Estimated by a model fitted to DFT

Mn_W bound to a nearest-neighbour W vacancy in bcc W was studied in estimated r2SCAN, where its migration barrier equals 1.94 eV.